ML estimates for materials that may not exist (not first-principles results):

When substitutional oxygen on the selenium site (O_Se) in CsCrP2Se4S3 (space group C2) (growth conditions most conducive to defect formation) is calculated with ML-r2SCAN+rVV10 with HSE06 band edges (remark: further charges may be stable), the formation energy with the Fermi level at midgap is 0.48 eV.
When substitutional fluorine on the sulfur site (F_S) in SbPS4 (antimony thiophosphate) (space group P-1) (growth conditions most conducive to defect formation) is calculated with ML-r2SCAN+rVV10 with HSE06 band edges (remark: further charges may be stable), the formation energy with the Fermi level at midgap is 0.78 eV.
We ran ML-r2SCAN with HSE06 band edges on substitutional terbium on the calcium site (Tb_Ca) in ekanite (Ca2ThSi8O20) (growth conditions most conducive to defect formation) (remark: further charges may be stable) and found that its formation energy with the Fermi level at midgap is -0.59 eV.
We ran ML-r2SCAN with HSE06 band edges on a fluorine monovacancy (V_F) in AlGaAgF7 (space group P-1) (growth conditions most conducive to defect formation) (remark: further charges may be stable) and found that its formation energy with the Fermi level at midgap is 2.14 eV.
We ran ML-r2SCAN with HSE06 band edges on substitutional chlorine on the oxygen site (Cl_O) in Ge(SeO3)2 (space group Pa-3) (growth conditions most conducive to defect formation) (remark: further charges may be stable) and found that its formation energy with the Fermi level at midgap is 2.39 eV.
When interstitial Cl in SbPTe (space group P21/c) is calculated with an ML model of the study of a defect (r2SCAN+rVV10, against HSE06's band edges) (remark: further charges may be stable), the defect formation energy (DFE) with E_F at the center of the band gap, under defect-favoring growth conditions is 1.27 eV.
We ran ML-r2SCAN with HSE06 band edges on substitutional beryllium on the boron site (Be_B) in stillwellite-type barium borophosphate (growth conditions most conducive to defect formation) (remark: further charges may be stable) and found that its formation energy with the Fermi level at midgap is -1.03 eV.
When substitutional nitrogen on the carbon site (N_C) in CO2 (carbon dioxide) (space group P42/mnm) is calculated with an ML model of the study of a defect (r2SCAN+rVV10, against HSE06's band edges) (remark: further charges may be stable), the defect formation energy (DFE) with E_F at the center of the band gap, under defect-favoring growth conditions is 3.40 eV.
When Ge on Mg's site in Ag2MgGeTe4 (space group I-42m) (in the growth that favours it most) is calculated with ML-r2SCAN+rVV10 with HSE06 band edges (remark: further charges may be stable), the formation energy with the Fermi level at midgap is 0.65 eV.
When interstitial H in CsK2Sb (space group Fm-3m) (in the growth that favours it most) is calculated with ML-r2SCAN+rVV10 with HSE06 band edges (remark: further charges may be stable), the formation energy with the Fermi level at midgap is 1.42 eV.
We ran ML-r2SCAN with HSE06 band edges on substitutional lanthanum on the hafnium site (La_Hf) in HfSnO4 (space group P2/c) (growth conditions most conducive to defect formation) (remark: further charges may be stable) and found that its formation energy with the Fermi level at midgap is 1.83 eV.
We ran an ML model of the study of a defect (r2SCAN+rVV10, against HSE06's band edges, with one trapped carrier's self-interaction removed) on hydrogen in an interstitial position (H_i) in MgCd3Te4 (space group P-43m) (remark: further charges may be stable) and found that its defect formation energy (DFE) with E_F at the center of the band gap, under defect-favoring growth conditions is 2.05 eV.